These calculated values have been blurred a little, so none is exact

approximate HSE06 hybrid DFT predicts that C on O's site next to Ti on Hf's site in monoclinic HfO2 (P21/c) (remark: some electrons of C_O–Ti_Hf(-3) may be the host's own) has a complex binding energy for C$_{O}^{-2}$ + Ti$_{Hf}^{-1}$ -> (C$_{O}$–Ti$_{Hf}$)$^{-3}$ (> 0 is attractive) of -0.83 eV.